Neural-network predictions for real and hypothetical materials

ML-r2SCAN with HSE06 band edges run on Ta2Si on InAlAs2(110) (remark: this method failed a lab check) finished: Schottky barrier Φn = 0.43 eV
ML-r2SCAN with HSE06 band edges run on Nb3Os/Ga2AsSb(110) metal-semiconductor junction (remark: this method failed a lab check) finished: Schottky barrier Φn = 0.09 eV